-- ML-estimated atomic volume of W₂Hg₃Al₁₀Pr₃ is 20.3 Å³
-- ML-estimated atomic volume of V₂Ag₂H₂O₇ is 11.70 Å³
-- ML-estimated atomic volume of CuNa₈SO₈ is 13.34 Å³
-- ML-estimated atomic volume of CuH₄Br₂O₂ is 13.67 Å³